Pb5Pd6Ba3 in Pmmn, no. 59, Pd–Pb exchange defect, charge: 0 by ML-r2SCAN → energy to exchange two nearby atoms 1.12 eV
Nb10Fe2Ge6B3 in R3, Nb and Ge on each other's sites, charge: 0 by ML-r2SCAN → energy to exchange two nearby atoms 2.55 eV